{"formula": "Hf2Au/6H-SiC(0001) interface", "xc": "ML-r²SCAN", "interface energy E_int [J/m^2]": 1.42}
{"formula": "TiIr3/3C-SiC(001) interface", "xc": "ML-r²SCAN", "interface energy E_int [J/m^2]": 1.72}
{"formula": "HfSn on SiGe(001)", "xc": "ML-r²SCAN", "interface energy E_int [J/m^2]": 0.48}
{"formula": "LaNi3/Ga2AsP(001) interface", "xc": "ML-r²SCAN", "interface energy E_int [J/m^2]": -1.19}
{"formula": "Mg/Ga2AsSb(001) interface", "xc": "ML-r²SCAN", "interface energy E_int [J/m^2]": -0.16}
{"formula": "Mg3La on CdS(10-10)", "xc": "ML-r²SCAN", "interface energy E_int [J/m^2]": -2.26}
{"formula": "TaV2 on AlN(10-10)", "xc": "ML-r²SCAN", "interface energy E_int [J/m^2]": 2.18}
{"formula": "NbSi2/InAlP2(001) interface", "xc": "ML-r²SCAN", "interface energy E_int [J/m^2]": 1.31}
{"formula": "TaB/Si(001) interface", "xc": "ML-r²SCAN", "interface energy E_int [J/m^2]": 1.97}
{"formula": "CrB/AlGaN2(000-1) interface", "xc": "ML-r²SCAN", "interface energy E_int [J/m^2]": 2.79}
{"formula": "PtSn2/AlP(001) interface", "xc": "ML-r²SCAN", "interface energy E_int [J/m^2]": 0.88}
{"formula": "ScSe/GaN(0001) interface", "xc": "ML-r²SCAN", "interface energy E_int [J/m^2]": -0.25}
{"formula": "YSb/H-terminated diamond(001) interface", "xc": "ML-r²SCAN", "interface energy E_int [J/m^2]": 1.33}
{"formula": "SnP3 on Ge(111)", "xc": "ML-r²SCAN", "interface energy E_int [J/m^2]": 0.45}
{"formula": "ZrW2/ZnTe(001) interface", "xc": "ML-r²SCAN", "interface energy E_int [J/m^2]": 0.78}
{"formula": "Sc5Si3/Si(001) interface, with segregated H", "xc": "ML-r²SCAN", "interface energy E_int [J/m^2]": 0.71}